Surrogate-model predictions

ML-estimated HSE06 gives magnesium at a scandium site paired with an Y_Sc substitution in bixbyite Sc2O3 (remark: shallow levels aren't counted) a 0/-1 transition level relative to the CBM (downward) of 4.95 eV. ML-estimated HSE06 predicts that the first-neighbour pair formed by the Mg-on-Zr substitution and one W atom in place of a host Zr atom in monoclinic ZrO2 (remark: shallow levels aren't counted) has a +2/0 transition level relative to the CBM (downward) of 4.23 eV.